1. Pd₄SbTe (Cmc2₁, No. 36), (010) surface plane: ML-r²SCAN WF 4.65 eV
2. Pm-3m PbTiO3(100) on P21/c La2SiO5(010): ML-r2SCAN+rVV10 with HSE06 band edges valence band lineup (PbTiO₃ measured from La₂SiO₅) 0.90 eV
3. CuBa₂Te₃ (Cmcm, No. 63), (010) surface plane: ML-r2SCAN+rVV10 WF 4.16 eV
4. Al₅Bi₁₂Sn₂ (R3̄m, No. 166): ML-r²SCAN formation energy 0.06 eV per atom
5. Ge₃TeSe₂ (P2₁/c, No. 14), temperature: 300: ML-r2SCAN+rVV10 isotopically pure average lattice thermal conductivity at 300 K (r2SCAN, BTE) 1.90 W/(m K)
6. cerium(001) on a SrO-ended strontium titanate (001) substrate: ML-r2SCAN+rVV10 with HSE06 band edges n-type SBH 0.01 eV
7. ScCs₃Br₆ (R3̄c, No. 167): ML-r2SCAN+rVV10 isotopically pure average lattice thermal conductivity at 300 K (r2SCAN, BTE) 0.316 W/(m K)
8. Ta₉GeAs₈ (P6̄m2, No. 187): ML-r2SCAN+rVV10 shear elastic modulus 106 GPa
9. VCrSiO₄F (Pmn2₁, No. 31): ML-r²SCAN formation energy -2.69 eV per atom
10. Ge₁₄Te₇₅S₁₁ glass: ML-r2SCAN+rVV10 (remark: a learned potential made the glass) Young's modulus of elasticity 19.0 GPa
11. B₁₆TeSe₁₅ (Cm, No. 8): ML-HSE ε∞ 6.80
12. Ge₂₁Sb₁₆Te₆₃ glass: an ML model of a learned potential density ρ 5.71 g cm⁻³
13. Rh₃Ba₂Si (R3̄m, No. 166), (011̄5) surface plane: ML-r²SCAN WF 2.50 eV
14. calcium zirconate/calcium hafnate interface on a (001) PrScO₃ substrate: an ML model of a dielectric-dependent hybrid+SOC (remark: this method failed a lab check) conduction band lineup (CaHfO₃ measured from CaZrO₃) 0.56 eV
15. Np₂Ba₂O₇ (Imma, No. 74), (121) surface plane: ML-r²SCAN ionisation energy 3.95 eV
16. Sn₂NiLa (P4/nmm, No. 129): ML-PBEsol+SOC resistivity ρ at 300 K 43.2 μΩ·cm
17. R-3m NaN3(01-12) on P-4m2 Si3Ge(112) [diamond structure (110)], fit 4: ML-r2SCAN+rVV10 with HSE06 band edges valence band lineup (NaN₃ measured from Si₃Ge) -3.18 eV
18. ZrNb14W (Cmmm), (010) surface: ML-r²SCAN surface energy per unit area 2.22 J/m2
19. amorphous Te60Nb34Ti6 oxide: ML-r2SCAN+rVV10 (remark: a learned potential made the glass) density ρ 5.09 g cm⁻³
20. Ag₄ErYAc₂Te₈ (I4̄, No. 82), T/K = 300: ML-r2SCAN+rVV10 kL (no isotope scattering) 0.44 W/(m K)
21. amorphous Si80Mg20 oxynitride with 32% N: an ML model of a learned potential density ρ 2.64 g cm⁻³
22. amorphous Zr63Al33Ta4 oxide: ML-r2SCAN with HSE06's shift (remark: a learned potential made the glass; this method failed a lab check) predicted E_Tauc 5.18 eV
23. bismuth triiodide (I4₁/amd, No. 141): ML-r²SCAN effective hole mass 1.48 mₑ
24. Ir₅Ru (Cmmm, No. 65): ML-r2SCAN, quasi-harmonic to first order direction-averaged linear expansion coefficient αL(300 K) computed with the r2SCAN functional 6.3 ppm/°C
25. GaSb (P-4b2), Sb and Ga on each other's sites, charge: 0: ML-r²SCAN antisite pair formation energy (nearby sites) 2.14 eV
26. magnesium sulfide/Zn₀.₂₅Cd₀.₆₂₅Mg₀.₁₂₅S interface on a (110) Ge substrate: ML-HSE06+SOC (remark: this method failed a lab check) valence band lineup (MgS measured from Zn₀.₂₅Cd₀.₆₂₅Mg₀.₁₂₅S) -0.89 eV
27. amorphous Nb45Hf37B18 oxynitride with 22% N: ML-r²SCAN (remark: a learned potential made the glass) zero-frequency dielectric constant 20.9
28. RaCrO4 (I41/a), (112) surface, from the bulk band edges: ML-r²SCAN ionisation energy 7.19 eV
29. BaBi3O4SeBr (P4/nmm), (001) surface: ML-r²SCAN ionisation energy 5.50 eV
30. rhombohedral RbYS₂(112̄0) with a hcp erbium(101̄0) overlayer, fit 2: ML-r2SCAN+rVV10 (remark: this method failed a lab check) ideal work of separation (W_sep) 1.10 J/m2
31. Al₂Sb₂PbO₉ (P1, No. 1): ML-r2SCAN+rVV10 incompressibility 148 GPa
32. amorphous Nb0.7Hf0.3O2.35 on InGaAs2: ML-r2SCAN with hybrid band edges (remark: a learned potential made the glass; this method failed a lab check) electron tunneling barrier 1.67 eV